Machine-learning estimates (not calculations)

Y₃ScSi₃ (space group Cmcm) by ML-r2SCAN → estimated energy band gap 0.00 eV
bilayer NiS by ML-r2SCAN+rVV10 (remark: this method failed a lab check) → energy per unit area required to separate the layers 0.454 J/m²
BaCo(SeHg₃)₂ (space group Pnma) by ML-r2SCAN+U → estimated energy band gap 0.00 eV
Tl₂AlF₅ (space group P4/mmm) by ML-r2SCAN → electron band mass 0.56 m0